Machine-learning estimates, not calculations

Within estimated r2SCAN+rVV10, Be(0001) on VN(001) (rock salt structure) (remark: this method has passed no lab check, and failed one on pairs that react) is found to have a work of separation of 1.65 J/m².
P6₃/mmc Hf(0001) deposited on Pnma SrZnO₂(100) was studied in estimated r2SCAN+rVV10 (remark: this method failed a lab check: work of separation), where its work of separation equals 2.61 J/m².
I4/mmm TaNi₂(001) deposited on I4₁/amd Mo₂N(100) was studied in estimated r2SCAN+rVV10, where its work of separation equals 4.09 J/m².
Within estimated r2SCAN+rVV10, Fd3̄m HfMo₂(100) deposited on Pm3̄m Sr₃BiN(100) (remark: this method failed a lab check: work of separation) is found to have a work of separation of 2.06 J/m².
Within estimated r2SCAN+rVV10, Cmcm TaB(001) on P-31m SrSb2O6(10-11) (remark: this method failed a lab check: work of separation) is found to have a work of separation of 3.03 J/m².
Within estimated r2SCAN+rVV10, I4/mmm NbGa3(101) on R-3 CaPdF6(11-20) (remark: this method failed a lab check: work of separation) is found to have a work of separation of 3.06 J/m².
Im3̄m W(111) deposited on P3̄m1 NiTe₂(0001) was studied in estimated r2SCAN+rVV10, where its work of separation equals 2.51 J/m².
R3̄m Ba₃Nb₂O₈(0001) deposited on I4₁/amd YVO₄(110) was studied in estimated r2SCAN+rVV10, where its work of separation equals 0.8 J/m².
Within estimated r2SCAN+rVV10, the RuAl(110)/PtCoO₂(112̄0) (delafossite type) interface (remark: this method has passed no lab check, and failed one on pairs that react) is found to have a work of separation of 3.01 J/m².
Within estimated r2SCAN+rVV10, I4/mmm MoSi₂(110) deposited on P3̄m1 CaO₂H₂(0001) (remark: this method failed a lab check: work of separation) is found to have a work of separation of 0.51 J/m².
Within estimated r2SCAN+rVV10, P6/mmm YSi₂(101̄0) deposited on Fm3̄m ThO₂(110) (remark: this method failed a lab check: work of separation) is found to have a work of separation of 0.71 J/m².
Within estimated r2SCAN+rVV10, P6₃/mmc Ho(101̄0) deposited on P6₃/mmc PtSn(101̄0) is found to have a work of separation of 3.15 J/m².
Within estimated r2SCAN+rVV10, Pm3̄m ThRh₃(111) deposited on Pm3̄m ZrRh₃(111) is found to have a work of separation of 4.49 J/m².
C2/m TaSb₂(001) deposited on Pbcn V₂C(110) was studied in estimated r2SCAN+rVV10, where its work of separation equals 4.13 J/m².
Im3̄m W(100) deposited on Fm3̄m YH₂(111) was studied in estimated r2SCAN+rVV10, where its work of separation equals 3.02 J/m².
the Ag(001)/CeO₂(111) (fluorite type) interface was studied in estimated r2SCAN+rVV10 (remark: this method failed a lab check: a work of adhesion's change between two substrates), where its work of separation equals 0.93 J/m².
P6₃/mmc Be(101̄0) deposited on Fm3̄m ZrN(100) was studied in estimated r2SCAN+rVV10, where its work of separation equals 2.14 J/m².
Within estimated r2SCAN+rVV10, Fm-3m ScB12(100) on P63mc AlN(11-20) (remark: this method failed a lab check: work of separation) is found to have a work of separation of 3.54 J/m².
P4₂/mnm RuO₂(100) deposited on Fm3̄m Cu(111) was studied in estimated r2SCAN+rVV10, where its work of separation equals 2.03 J/m².
R3̄m Sb₂Te₃(0001) deposited on Fm3̄m Rb₂PbCl₆(111) was studied in estimated r2SCAN+rVV10, where its work of separation equals 0.27 J/m².
Within estimated r2SCAN+rVV10, Fm3̄m Pb(111) deposited on P4₂/mnm TiO₂(110) (remark: this method failed a lab check: work of separation) is found to have a work of separation of 0.64 J/m².
Rh(001) on Hf-ended SrHfO3(010) (orthorhombic perovskite structure) was studied in estimated r2SCAN+rVV10 (remark: this method failed a lab check: a work of adhesion's change between two substrates), where its work of separation equals 1.73 J/m².
Within estimated r2SCAN+rVV10, Immm Nb₃B₄(001) deposited on I4/mcm Ta₂B(211) is found to have a work of separation of 5.05 J/m².
Within estimated r2SCAN+rVV10, F-43m InAs(100) on F-43m ScPtSb(100) is found to have a work of separation of 1.94 J/m².